Neural-network predictions for materials that may not exist:

Calculations on a vacancy on the Al sublattice in BiAl7N8 (bismuth aluminum nitride) (Cm) with ML-HSE (remark: further charges may be stable) yield a (0/-) CTL above the VBM of 0.80 eV.
Calculations on a vacancy on the Ag sublattice in Rb5AgP2 (rubidium silver phosphide) (Immm) with ML-r2SCAN with HSE06 band edges (remark: further charges may be stable) yield a (0/-) CTL above the VBM of 0.90 eV.
Calculations on O on Cl's site in WOCl4 (I4) with ML-r2SCAN+rVV10 with HSE06 band edges (remark: further charges may be stable) yield a (0/-) CTL above the VBM of 1.59 eV.
Calculations on Sn on Bi's site in Bi2Si3O9 (P63/m) with ML-DD-RSH-CAM (remark: further charges may be stable) yield a (0/-) CTL above the VBM of 3.35 eV.
With ML-r2SCAN+rVV10 with HSE06 band edges, we obtain for a N atom occupying a Se lattice site in Ag2 Al2 Se3 Te1 (C2) (remark: further charges may be stable) a (0/-) CTL above the VBM of 0.18 eV.
With ML-HSE, we obtain for an O atom occupying a P lattice site in As3 Be2 P1 Si2 (C2) (remark: further charges may be stable) a (0/-) CTL above the VBM of 1.15 eV.
Calculations on Cr on Sb's site in Ti2Ni2GaSb (I-42d) with ML-r2SCAN with HSE06 band edges (remark: further charges may be stable) yield a (0/-) CTL above the VBM of 0.43 eV.
With ML-HSE, we obtain for a N atom occupying an O lattice site in B1 Ge1 Li1 O4 (I-4) (remark: further charges may be stable) a (0/-) CTL above the VBM of 3.48 eV.
Calculations on a substitutional F dopant in Se (selenium) (P3_121) with ML-r2SCAN+rVV10 with HSE06 band edges (remark: further charges may be stable) yield a (0/-) CTL above the VBM of 0.78 eV.
With ML-HSE, we obtain for Ca on Rb's site in RbLaSi(CN2)4 (I-4) (remark: further charges may be stable) a (0/-) CTL above the VBM of 4.81 eV.
Calculations on a S atom occupying an As lattice site in As4 Be2 Ge1 Si1 (I-4) with ML-HSE (remark: further charges may be stable) yield a (0/-) CTL above the VBM of 1.35 eV.
Calculations on a vacancy on the O sublattice in Au1 Cu1 Li1 Mg1 O4 (P2_1/c) with ML-HSE (remark: further charges may be stable) yield a (0/-) CTL above the VBM of 2.18 eV.
With ML-HSE, we obtain for a N atom occupying an O lattice site in La1 O1 P1 Sr1 (P4/nmm) (remark: further charges may be stable) a (0/-) CTL above the VBM of 0.13 eV.
With ML-r2SCAN with HSE06 band edges, we obtain for K on Ba's site in BaGeO3 (P212121) (remark: further charges may be stable) a (0/-) CTL above the VBM of 1.45 eV.
With ML-r2SCAN with HSE06 band edges, we obtain for a Cr atom occupying a Ge lattice site in Ge1 O8 Si3 (P3_221) (remark: further charges may be stable) a (0/-) CTL above the VBM of 5.04 eV.
With ML-r2SCAN with HSE06 band edges, we obtain for a Li atom occupying a Sr lattice site in Br1 Cu1 O2 Sr2 (R-3m) (remark: further charges may be stable) a (0/-) CTL above the VBM of 1.49 eV.